Estimated by a model fitted to DFT

At the surrogate r²SCAN+rVV10 level, Cr(110) on top of VN(001) (remark: this method has passed no lab check, and failed one on pairs that react) shows a W_sep of 3.18 J/m^2. At the surrogate r²SCAN+rVV10 level, ScRh3(100) [Pm-3m]/SrZnF4(001) [I41/a] (remark: this method failed a lab check: work of separation) shows a W_sep of 1.41 J/m^2. At the surrogate r²SCAN+rVV10 level, P42/mnm MnF2(100) on Pmc21 ScAlN2(010) [wurtzite (10-10)] shows a W_sep of 2.28 J/m^2. At the surrogate r²SCAN+rVV10 level, Ir2Si(010) [Pnma]/NaI(100) [Fm-3m] (remark: this method failed a lab check: work of separation) shows a W_sep of 0.59 J/m^2.